At the ML-r²SCAN+rVV10 level, trigonal ZrP5 (P-3m1) shows a predicted band gap of 0.0 eV.
At the ML-RPBE level, a (001)-oriented surface of orthorhombic MnIr14Ge (Cmmm) shows an adsorption energy of CH3 by RPBE of 0.7 eV.